Surrogate-model predictions

1. Co$_2$MnSi(111) [Fm$\bar{3}$m]/Co$_2$MnGa(111) [Fm$\bar{3}$m] stack: ML-predicted r²SCAN+rVV10 work of separation 6.06 J/m^2
2. YCu$_5$(0001) [P6/mmm]/cobalt(111) [Fm$\bar{3}$m] stack: ML-predicted r²SCAN+rVV10 work of separation 3.68 J/m^2
3. Fm-3m Al(100) on Fm-3m YH2(111): ML-predicted r²SCAN+rVV10 work of separation 1.48 J/m^2
4. CoSn(10$\bar{1}$0) [P6/mmm]/Ru$_2$Si(001) [Pnma] stack: ML-predicted r²SCAN+rVV10 work of separation 4.49 J/m^2
5. dysprosium(0001) [P6$_3$/mmc]/titanium dioxide (110) [P4$_2$/mnm] stack: ML-predicted r²SCAN+rVV10 (remark: this method failed a lab check: work of separation) work of separation 3.12 J/m^2
6. molybdenum(100) [Im$\bar{3}$m]/beryllium oxide (11$\bar{2}$0) [P6$_3$mc] stack: ML-predicted r²SCAN+rVV10 (remark: this method failed a lab check: work of separation) work of separation 2.04 J/m^2
7. magnesium oxide (100) [Fm$\bar{3}$m]/praseodymium oxysulfide (0001) [P$\bar{3}$m1] stack: ML-predicted r²SCAN+rVV10 work of separation 0.59 J/m^2
8. P6/mmm AlB2(10-12) on P4/nmm BaZrN2(001): ML-predicted r²SCAN+rVV10 (remark: this method failed a lab check: work of separation) work of separation 1.4 J/m^2
9. titanium aluminide (101) [P4/mmm]/copper cadmium tin sulfide (001) [I$\bar{4}$2m] stack: ML-predicted r²SCAN+rVV10 (remark: this method failed a lab check: work of separation) work of separation 1.99 J/m^2
10. I4/mmm Hf3Te2(001) on Pm-3m RuAl(111): ML-predicted r²SCAN+rVV10 work of separation 1.95 J/m^2
11. LaPt$_2$(100) [Fd$\bar{3}$m]/radium fluoride (111) [Fm$\bar{3}$m] stack: ML-predicted r²SCAN+rVV10 (remark: this method failed a lab check: work of separation) work of separation 1.26 J/m^2
12. diiron boride (001) [I4/mcm]/strontium peroxide (001) [I4/mmm] stack: ML-predicted r²SCAN+rVV10 (remark: this method failed a lab check: work of separation) work of separation 4.28 J/m^2